ML-r²SCAN+rVV10 predicts that B2TeN4O9 (#31) has a m_h* of 4.5 m_e.

ML-RPBE predicts that a (010)-oriented surface of SrCd2Se3 (#44) has a RPBE-calculated hydrogen adsorption energy ΔE_H* of 1.37 eV.

ML-r²SCAN+rVV10 gives Ir(111) on TiSi-terminated Ti5Si3(0001) (Mn5Si3 type) (remark: this method failed a lab check) an ideal work of separation of 5.00 J/m2.

ML-r²SCAN+U gives Ti3SiO6 (#96) a bulk modulus K of 193 GPa.